| formula | space group | method | result |
|---|---|---|---|
| monoclinic Be₂SnS₄ | Cm, no. 8 | ML-hybrid DFT (HSE06) | high-frequency dielectric constant 5.87 |
| orthorhombic SrTcO₃ | Imma, no. 74 | ML-DFT (r2SCAN) | optical dielectric constant calculated with r2SCAN 7.04 |
| tetragonal Rb₃PdF₅ | P4/mbm, no. 127 | ML-hybrid DFT (HSE06) | high-frequency dielectric constant 2.17 |
| Na2Ga2W3TeO16 | P2 | ML-DFT (r2SCAN) | optical dielectric constant calculated with r2SCAN 4.08 |
| orthorhombic LaSmZr₂O₇ | Imma, no. 74 | ML-DFT (r2SCAN) | high-frequency dielectric constant 4.46 |
| BaZnO2 | P-4m2 | ML-hybrid DFT (HSE06) | high-frequency dielectric constant 3.93 |
| orthorhombic K₂Zn₂ZrS₅ | Cmc2₁, no. 36 | ML-hybrid DFT (HSE06) | high-frequency dielectric constant 4.89 |
| La7MgMn4Fe3O24 | R3 | ML-hybrid DFT (HSE06) | high-frequency dielectric constant 5.77 |
| hexagonal potassium hexafluorotitanate(IV) (K₂TiF₆) | P6₃mc, no. 186 | ML-hybrid DFT (HSE06) | high-frequency dielectric constant 2.11 |
| rhombohedral CaSr₃Mn₄O₁₂ | R-3m, no. 166 | ML-HSE06, on the structure from r²SCAN | high-frequency dielectric constant 6.76 |
| triclinic B₂AlYO₆ | P1, no. 1 | ML-hybrid DFT (HSE06) | high-frequency dielectric constant 3.08 |
| Ag2HgRuO4 | Pmn21 | ML-DFT (r2SCAN) | optical dielectric constant calculated with r2SCAN 8.4 |